Output of a DFT surrogate for real and hypothetical materials:

| formula | space group | case | functional | remark | result |
|---|---|---|---|---|---|
| LaAl0.5Sc0.5O3/KTa0.25Nb0.75O3 heterojunction, pseudomorphic on KTaO3(001) | - | - | an ML model of a dielectric-dependent hybrid with spin–orbit coupling | this method failed a lab check | hole barrier from the first layer into the second -0.11 eV |
| rhombohedral InGeSe | R-3m, No. 166 | - | ML-vdW-DF-cx | - | formation energy -0.32 eV per atom |
| rhombohedral Cu4SnP10 | R3m, No. 160 | substitutional C impurity at the P site, growth conditions giving the lowest defect formation energy | ML-r2SCAN with HSE06 band edges | further charges may be stable | formation energy with Fermi level in mid gap 2.12 eV |
| Re(0001)/Y2SiO5(001) (X2 oxyorthosilicate structure) | - | - | ML-r2SCAN+rVV10 with HSE06 band edges | - | electron barrier 3.11 eV |